compound  theory  remark  W_sep [J m⁻²]
Mg(0001) on RhSi(001) (FeSi structure)  ML-r2SCAN+rVV10  this method failed a lab check  2.10
Ca(111)/VN(001)  ML-r2SCAN+rVV10  this method failed a lab check  1.58
Pt(111)/TiSi(210)  ML-r2SCAN+rVV10  this method failed a lab check  4.55
Hf(0001)/W2C(101)  ML-r2SCAN+rVV10  this method failed a lab check  5.00
Al3Sc(111) on HfC(110) (rock salt structure)  ML-r2SCAN+rVV10  this method failed a lab check  3.90
AgMg(110)/YB2(10−11)  ML-r2SCAN+rVV10  this method failed a lab check  1.93
Cu(111)/B-ended AlB2(0001)  ML-r2SCAN+rVV10  this method failed a lab check  3.32
Tl(0001)/VN(001)  ML-r2SCAN+rVV10  this method failed a lab check  0.89
Cu(001) on ScPO4(100) (zircon structure)  ML-r2SCAN+rVV10  this method failed a lab check  0.70
RuAl(110)/MoN-ended MoN(11−20)  ML-r2SCAN+rVV10  this method failed a lab check  3.83
In(101)/SnO(001)  ML-r2SCAN+rVV10  this method failed a lab check  0.42
K(110)/ScPO4(100)  ML-r2SCAN+rVV10  this method failed a lab check  0.52
Ir(111)/Co-ended CoSi(111)  ML-r2SCAN+rVV10  this method failed a lab check  4.12
Mo(110) on TiSi(210) (FeB structure)  ML-r2SCAN+rVV10  this method failed a lab check  4.18
Sb(0001)/Mo2N(101)  ML-r2SCAN+rVV10  this method failed a lab check  1.45
Ni(001)/TiC(001)  ML-r2SCAN+rVV10  this method failed a lab check  3.61
Ir(111)/TaB(111)  ML-r2SCAN+rVV10  this method failed a lab check  5.37
Pd(111)/PtCoO2(01−12)  ML-r2SCAN+rVV10  this method failed a lab check  2.32
Pt(001)/Ta-ended tungsten carbide-type TaN(10−11)  ML-r2SCAN+rVV10  this method failed a lab check  5.63
Al(111)/W2B(101)  ML-r2SCAN+rVV10  this method failed a lab check  3.95
Ni(111)/La-ended La2SiO5(010)  ML-r2SCAN+rVV10  this method failed a lab check  1.15
Rh(001)/MgAl2O4(001)  ML-r2SCAN+rVV10  this method failed a lab check  1.14
Mg(0001)/NbB(010)  ML-r2SCAN+rVV10  this method failed a lab check  2.63
Pt3Sn(111)/LiYF4(112)  ML-r2SCAN+rVV10  this method failed a lab check  0.46
AgMg(110)/B-ended VB2(0001)  ML-r2SCAN+rVV10  this method failed a lab check  2.78
Nb(110)/Nb2O5(110)  ML-r2SCAN+rVV10  this method failed a lab check  2.45
CuPd(110)/Ta-ended Ta2B(001)  ML-r2SCAN+rVV10  this method failed a lab check  4.78
Co(0001)/ZnO(11−20)  ML-r2SCAN+rVV10  this method failed a lab check  1.68
W(110)/GaPO4(01−12)  ML-r2SCAN+rVV10  this method failed a lab check  1.83
Sc(0001) on Y2Si2O7(110) (thortveitite structure)  ML-r2SCAN+rVV10  this method failed a lab check  1.65
Pt(001) on Mo5Si3(101) (W5Si3 structure)  ML-r2SCAN+rVV10  this method failed a lab check  4.96
CuAu(101)/ZrSiO4(100)  ML-r2SCAN+rVV10  this method failed a lab check  0.75